Source of all values: a machine-learned model estimating the named method's output, not calculations or measurements. Some random noise has been added.

Next is Nb on Ge's site next to S on Ge's site in zinc-blende SiGe (F-43m, an ordered alloy), where surrogate HSE06 puts the complex binding energy (neutral pair from neutral constituents, > 0 is attractive) at 1.0 eV.
Surrogate r2SCAN work of separation (relaxed, with the impurity staying on whichever surface gives the lower energy) for the In(101)/Al-terminated Ta2AlC(0001) (211 MAX structure) boundary decorated with carbon at a coverage of 0.20 ML (remark: not checked against measurements): 0.8 J/m2.
The surrogate HSE06 functional places the binding energy (positive if they attract) (between neutral defects) for interstitial O next to interstitial Ta in zinc-blende SiGe (F-43m, an ordered alloy) at about 0.6 eV.
The surrogate r²SCAN+rVV10 number for the relaxed adhesion energy (work per area to split the interface, minimized over which surface keeps the impurity) of HfO2(111) (baddeleyite structure) covered first with a sheet density of 8.9e14 chlorine atoms per cm² and then with NiAl(110) (remark: this method failed a lab check: a work of adhesion's change between two substrates) is 0.37 J/m2.
The surrogate HSE06 result for the binding energy of the complex (> 0 is attractive) for neutral defects of the complex formed by Zr substituting for Zn and Re substituting for Zn in cubic zinc monosulfide is about 1.5 eV.
[surrogate r²SCAN+rVV10] The work of separation after relaxation for an interface holding an amount of titanium equivalent to 3/4 ML between Rh(111) and LiF(001) (rock salt structure) (remark: this method failed a lab check: a work of adhesion's change between two substrates) is 1.15 J/m2.
Applied to a ruthenium-for-strontium substitution paired with ruthenium at an interstitial site in tetragonal SrTiO3 (No. 140), surrogate HSE06 gives the association energy for neutral pair from neutral constituents (positive = bound) as 2.92 eV.
We report the surrogate HSE06 sequential binding energy (energy with which the preformed neutral cluster holds one further neutral interstitial) for interstitial vanadium added to a cluster of three Zn substituted next to a vacancy in diamond-cubic Ge (Fd-3m, no. 227) as about 2.4 eV.
For the N_Se substitutional defect with bismuth on the Mo sublattice as its nearest neighbour in single-layer MoSe2, the surrogate HSE06 defect-pair binding energy (all species neutral, positive for attraction) is 1.1 eV.
Going by surrogate r2SCAN, the interface segregation energy for nitrogen on a host lattice site at the interface of Ge(001) with an overlayer of a-Al2Si2O7 (remark: an idealized interface; a learned potential made the glass) should be -1.1 eV.
